Estimated by a model fitted to DFT

Y3Al5O12 [Ia-3d], interstitial Sb diffusion, garnet, charge +3 / surrogate HSE06 / hopping barrier for long-range diffusion: 1.32 eV
C [Fd-3m], substitutional Ge on the C site in the first coordination shell of Pt substituting for C / ML-predicted HSE06 / defect-pair binding energy for Ge_C(0) + Pt_C(-1) → Ge_C–Pt_C(-1): -0.17 eV
alpha-GaN, complex formed by vanadium at an interstitial site and O incorporated on the N sublattice / estimated HSE06 / E_bind ((O_N–vanadium_i)^{+2} from O_N^{+1} + vanadium_i^{+1}, energy cost of separating the pair): -0.42 eV
monoclinic ZrO2, Ca on Zr's site next to I on O's site / ML-estimated HSE06 / energy released by the reaction Ca_Zr(0) + I_O(+3) → Ca_Zr–I_O(+3): 1.46 eV
beta-Si3N4 [P63/m], La_Si-Sr_Si pair / ML-predicted HSE06 (remark: shallow levels aren't counted) / 0/-1 thermodynamic level below the CBM: 4.41 eV
Si [Fd-3m], Br migration by the interstitial mechanism, diamond-cubic, charge +3 / ML-estimated r2SCAN / long-range migration barrier: 1.89 eV
rutile SnO2, Ni on the Sn sublattice paired with Mg at a site normally held by Sn at nearest-neighbour distance / ML-predicted HSE06 / defect-pair binding energy for Mg_Sn(+1) + Ni_Sn(0) → Mg_Sn–Ni_Sn(+1): 1.04 eV
zinc-blende GaAs, P substituting Ga and migrating via a Ga vacancy in the -1 charge state / ML-predicted HSE06 / migration energy: 2.73 eV
bixbyite In2O3, Y atom occupying an In site next to an In vacancy / ML-predicted HSE06 (remark: shallow levels aren't counted) / transition level for +2/+1 relative to the VBM: 0.57 eV
4H-SiC, W at a C site paired with an O interstitial / ML-predicted HSE06 / binding energy (Fermi level at the conduction band's bottom): 1.21 eV
SiO2 [P3221], F migration by the vacancy mechanism, α-quartz, on O's site, paired with a vacancy of O, charge +3 / ML-estimated HSE06 / migration enthalpy: 3.48 eV
hafnon, HfSiO4, Cd_Hf-La_Hf pair / ML-HSE06 (remark: shallow levels aren't counted) / ε(0/-1) above the valence band maximum: 0.66 eV
wurtzite AlN, Li interstitial beside C in place of one N atom / ML-HSE06 / binding energy of the complex formed via C_N(-1) + Li_i(+1) → C_N–Li_i(0): 0.98 eV
zinc-blende SiGe, complex of vanadium in an interstitial position and Ga at the Si position, modeled as an ordered alloy / ML-predicted hybrid DFT (HSE06) (remark: shallow levels aren't counted) / transition level above valence band (+1/0): 0.6 eV
Hf0.5Zr0.5O2 in hafnia's polar orthorhombic form, with Hf and Zr in alternate (001) planes, Si_Hf substitutional defect with Zn on the Hf sublattice as its nearest neighbour / estimated HSE06 / complex binding energy for total charge -1: 0.84 eV
Pt, H on Pt moving with a neighbouring V_Pt, fcc / estimated r2SCAN / migration enthalpy: 0.54 eV